The numbers that follow are not calculations or measurements: all are machine-learned estimates of what the specified method would give. Some random noise has been added.

In the case of Au(001) deposited over Al at an areal density of 9.2 nm^-2 on HfO2(111) (baddeleyite structure) (remark: this method failed a lab check: a work of adhesion's change between two substrates), the separation energy per unit area (after relaxation, impurity kept on the side that minimizes the energy) from ML-estimated r2SCAN+rVV10 is about 1.45 J/m2.
According to ML-estimated r2SCAN, the relaxed film-substrate work of separation for Co(0001) on SrO-ended SrTiO3(001) (cubic perovskite structure) with 7.9 O atoms per square nanometre between them (remark: not checked against measurements) equals 0.6 J/m2.
For reference, the ML-estimated r2SCAN relaxed separation energy per unit area for In(101) deposited over an amount of Cl equivalent to 0.44 ML on C-ended ζ-Fe2N-type W2C(110) (remark: not checked against measurements) is 0.3 J/m2.
Checked the ML-estimated r2SCAN+rVV10 interfacial work of separation for the Pd(001)/CdF2(111) (fluorite structure) interface with H impurities at 3.2e14 cm⁻² (remark: this method failed a lab check: a work of adhesion's change between two substrates) and got 0.8 J/m².
Q: What is the ML-estimated r2SCAN+rVV10 relaxed separation work for Cu(111) on ZrN(110) (rock salt structure) with Cl at an areal density of 3.4 nm^-2 between them (remark: this method has passed no lab check, and failed one on pairs that react)? A: about 0.22 J/m².
For the TiAl(101)/orthorhombic perovskite-type CaZrO3(001) interface after the addition of F at 0.57 monolayer coverage (remark: not checked against measurements), the relaxed work of adhesion expected from ML-estimated r2SCAN is 1.1 J/m².
The relaxed work of adhesion for C-ended tungsten carbide-type WC(0001) coated with Zn(0001), with 1.4e15 Cr atoms per square centimetre at the boundary (remark: this method has passed no lab check, and failed one on pairs that react), according to ML-estimated r2SCAN+rVV10, is 2.8 J/m2.
Question: For Ag(111) on C40-type VSi2(11-21) with 1.9 atoms of H per square nanometre where the two meet (remark: not checked against measurements), what is the work of adhesion (energy per area to part the interface into relaxed surfaces, leaving the impurity where the energy is lower) in ML-estimated r2SCAN? Answer: 1.7 J/m2.
Question: For Cr(110) bonded to YAlO3(001) (orthorhombic perovskite structure) with a sheet density of 1.3e15 C atoms per cm² in between (remark: not checked against measurements), what is the impurity-modified work of separation in ML-estimated r2SCAN? Answer: 0.6 J/m2.
The ML-estimated r2SCAN+rVV10 number for the work of separation (relaxed separated slabs minus the joined interface, per unit area, with the impurity on its preferred side) of the V(110)-on-Hf-ended orthorhombic perovskite-type SrHfO3(101) interface carrying N impurities at 5.3e14 cm⁻² (remark: this method failed a lab check: a work of adhesion's change between two substrates) is 1.5 J/m².
The entry for an interface holding 4.0 N atoms per square nanometre between Cr(110) and ZrO2(111) (baddeleyite structure) (remark: this method failed a lab check: a work of adhesion's change between two substrates) records the ML-estimated r2SCAN+rVV10 work of separation after relaxation as 1.2 J/m2.
Note on Ni(001) bonded to TiO2-ended SrTiO3(001) (cubic perovskite structure) with H at a dose of 2.6e14 cm^-2 in between (remark: this method failed a lab check: a work of adhesion's change between two substrates): work of adhesion (energy per area to part the interface into relaxed surfaces, leaving the impurity where the energy is lower) with ML-estimated r2SCAN+rVV10 is 1.68 J/m2.
The work of separation (relaxed, with the impurity staying on whichever surface gives the lower energy) that ML-estimated r2SCAN assigns to Ti-ended Mn5Si3-type Ti5Si3(10-11) covered first with C at 0.88 monolayer coverage and then with Ti(0001) (remark: not checked against measurements) is 3.5 J/m².
